Machine-learning estimates, not calculations

monoclinic HfO2, empty Hf lattice site and Be occupying one Hf site side by side; ML-predicted HSE06 (remark: shallow levels aren't counted); thermodynamic charge transition level (0/-1) from the valence band 1.6 eV
hexagonal La2O3 (space group P-3m1), complex of a single Cl atom replacing O and the N_O substitutional defect at nearest-neighbour separation; ML-predicted HSE06 (remark: shallow levels aren't counted); transition level above valence band (-1/-2) 5.15 eV
α-quartz SiO2, complex of substitutional beryllium on the silicon sublattice and bromine on the oxygen site; ML-HSE06 (remark: shallow levels aren't counted); 0/-1 thermodynamic level (from VBM) 2.2 eV
β-Ga2O3, interstitial K paired with a Ni_i interstitial; ML-estimated HSE06 (remark: shallow levels aren't counted); transition level above valence band (+3/+2) 2.16 eV
α-Al2O3, Li on Al's site next to interstitial O; estimated HSE06 (remark: shallow levels aren't counted); -1/-2 level relative to the VBM 2.45 eV
w-AlN, single Cl atom replacing N next to the La_Al substitutional defect; ML-estimated HSE06 (remark: shallow levels aren't counted); position of the +1/0 level above the VBM 4.73 eV
rutile GeO2 (space group P42/mnm), nearest-neighbour configuration of the Ag-on-Ge substitution and the Se_O substitutional defect; ML-estimated HSE06 (remark: shallow levels aren't counted); position of the +1/0 level above the VBM 1.48 eV
HfZrO4 (space group Pc), S_O-Cu_i complex, an ordered alloy; ML-HSE06 (remark: shallow levels aren't counted); transition level above valence band (+4/+2) 1.7 eV
wurtzite GaN (space group P63mc), first-neighbour pair formed by C at a site normally held by Ga and a single Ga interstitial; estimated HSE06 (remark: shallow levels aren't counted); transition level for +1/0 relative to the VBM 2.88 eV
diamond cubic Si (space group Fd-3m), complex of a Cl_Si substitution and interstitial Na; ML-estimated HSE06 (remark: shallow levels aren't counted); thermodynamic charge transition level (+1/0) from the valence band 0.85 eV
zinc-blende SiGe, interstitial Co next to interstitial Co, an ordered alloy; ML-estimated HSE06 (remark: shallow levels aren't counted); E(+2/+1) − E_VBM 0.64 eV
4H-SiC, Sb replacing a Si atom next to a C vacancy; ML-HSE06 (remark: shallow levels aren't counted); thermodynamic charge transition level (0/-1) from the valence band 2.27 eV
hexagonal BN, complex of Li substituting for B and substitutional Na on the B sublattice; estimated HSE06 (remark: shallow levels aren't counted); transition level for -3/-4 relative to the VBM 4.26 eV
beta-Si3N4, I_N-V_Si pair; surrogate HSE06 (remark: shallow levels aren't counted); transition level above valence band (-3/-4) 5.38 eV
bixbyite In2O3 (space group Ia-3), Cd_In-Ga_In pair; ML-estimated HSE06 (remark: shallow levels aren't counted); 0/-1 charge-state transition energy above the VBM 0.92 eV
zinc-blende InP (space group F-43m), B on In's site next to interstitial Fe; estimated HSE06 (remark: shallow levels aren't counted); +1/0 level, VBM-referenced 1.05 eV